| Formula | Space group | Functional | F_vib(50 K) [meV/atom] |
|---|---|---|---|
| CaSiN₂ | Pna2₁, #33 | ML-r2SCAN meta-GGA | 88.3 |
| RuSi₂O₆ | P2₁, #4 | ML-r2SCAN meta-GGA | 95.6 |
| HgSeTe | P3m1, #156 | ML-r2SCAN+rVV10 | 13.5 |
| ZnGaRhO4 | Imma | ML-r2SCAN+U | 70.6 |